formula, symmetry, method, shear modulus [GPa]
CoZnP₂O₇, C2/c, ML-r²SCAN+U, 52
InPO₄, P2₁, ML-r2SCAN meta-GGA, 33
Sr4Rh2O, P21/m, ML-r2SCAN meta-GGA, 17
Pd₂Cu₃Ti, Cmme, ML-r2SCAN meta-GGA, 62